Machine-learning estimates, not calculations

Task: estimate the ML-HSE06 result for a complex of Cd on the Hf sublattice and one W atom in place of a host Hf atom at nearest-neighbour separation in monoclinic HfO2 (P21/c).
Answer: binding energy evaluated at mid-gap 1.16 eV

Q: What does ML-predicted HSE06 give for the Co interstitial and interstitial Cr side by side in silicon?
A: The binding energy for all-neutral constituents is 0.58 eV.

Q: What does ML-predicted HSE06 give for W replacing a Mo atom next to a Co atom at an interstitial site in 2H-MoS2?
A: The binding energy in the neutral charge state is -0.07 eV.

Q: What does surrogate HSE06 give for a complex of Be on the Ga site and a Cl_i interstitial in wurtzite GaN?
A: The binding energy for E_F pinned at mid-gap is 1.74 eV.

Task: estimate the estimated HSE06 result for the 1NN complex of a single Ti vacancy with the Be_Sr substitutional defect in tetragonal SrTiO3.
Answer: binding energy (positive if they attract) (between neutral defects) 0.33 eV

Q: What does ML-HSE06 give for P substituting for As and one La atom in place of a host B atom on neighbouring sites in zinc-blende BAs?
A: The E_B (neutral) is 0.46 eV.

Task: estimate the surrogate HSE06 result for H at an interstitial site directly beside P at a site normally held by As in cubic GaAs.
Answer: fixed-charge binding energy for P_As(0) + H_i(-1) → P_As–H_i(-1) 0.38 eV

Task: estimate the surrogate HSE06 result for an O interstitial beside a B_Al substitution in zinc-blende AlAs (F-43m).
Answer: binding energy (positive if they attract) (Fermi level at the conduction band's bottom) 0.38 eV

Q: What does ML-HSE06 give for C on W's site next to Si on W's site in bulk 2H-WS2?
A: The binding energy (attraction positive) for C_W(0) + Si_W(0) → C_W–Si_W(0) is 0.46 eV.

Q: What does ML-HSE06 give for the 1NN complex of Na at an interstitial site with Si on the Y sublattice in cubic Y2O3 (Ia-3)?
A: The binding energy for E_F pinned at mid-gap is 0.39 eV.

Q: What does ML-estimated HSE06 give for substitutional C on the N site and one B atom in place of a host Si atom side by side in beta-Si3N4?
A: The binding energy of the 0 complex is 1.58 eV.

Q: What does ML-estimated HSE06 give for barium in place of one zirconium atom paired with a silicon atom occupying an oxygen site in monoclinic ZrO2?
A: The binding energy for all-neutral constituents is 4.71 eV.

Task: estimate the ML-estimated HSE06 result for Ge on C's site next to interstitial F in diamond.
Answer: binding energy when E_F lies at the valence band's top 0.41 eV

Q: What does surrogate HSE06 give for an extra Li atom between lattice sites paired with Be at an interstitial site at nearest-neighbour distance in HfZrO4 (Pc) (an ordered alloy)?
A: The reaction energy gain for Be_i(-1) + Li_i(-1) → Be_i–Li_i(-2) is 0.66 eV.

Q: What does ML-estimated HSE06 give for a Cu atom occupying a Zn site next to a Se atom occupying an O site in wurtzite ZnO (P63mc)?
A: The binding energy for Cu_Zn(0) + Se_O(+1) → Cu_Zn–Se_O(+1) is 0.75 eV.

Q: What does ML-HSE06 give for an I_O substitution next to an extra, interstitial Co atom in α-BeO?
A: The binding energy with pair and constituents neutral is 2.72 eV.

Task: estimate the surrogate HSE06 result for a nearest-neighbor pair of substitutional tin on the aluminum sublattice and hafnium on the aluminum site in wurtzite AlN.
Answer: binding energy (positive if they attract) (Hf_Al(+1) + Sn_Al(+1) → Hf_Al–Sn_Al(+2)) -0.56 eV

Task: estimate the ML-predicted HSE06 result for a nearest-neighbor pair of an extra, interstitial Ni atom and Zn at a La site in hexagonal La2O3.
Answer: binding energy (positive if they attract) (Zn_La(-3) + Ni_i(0) → Zn_La–Ni_i(-3)) 1.21 eV

Task: estimate the ML-predicted HSE06 result for P on Si's site next to interstitial C in zinc-blende SiGe (F-43m) (an ordered alloy).
Answer: binding energy when E_F lies at mid-gap 0.46 eV

Q: What does ML-HSE06 give for the 1NN complex of a single Mg atom replacing Ti with an extra Li atom between lattice sites in anatase TiO2?
A: The binding energy when E_F lies at the conduction band's bottom is 0.35 eV.

Task: estimate the estimated HSE06 result for Al on Mg's site next to Ti on Mg's site in rock-salt MgO.
Answer: binding energy (positive if they attract) (Al_Mg(+1) + Ti_Mg(0) → Al_Mg–Ti_Mg(+1)) 0.07 eV

Q: What does surrogate HSE06 give for Sr on B's site next to interstitial Li in h-BN (P63/mmc)?
A: The binding energy for E_F pinned at mid-gap is 2.6 eV.

Q: What does surrogate HSE06 give for the nearest-neighbour configuration of S on the Se sublattice and Sc at a site normally held by Zn in zinc-blende ZnSe?
A: The binding energy (positive if they attract) (Fermi level at the conduction band's bottom) is 0.11 eV.

Q: What does surrogate HSE06 give for Al occupying one Si site immediately neighbouring F occupying one C site in 4H-SiC?
A: The reaction energy gain for Al_Si(-1) + F_C(+1) → Al_Si–F_C(0) is 1.39 eV.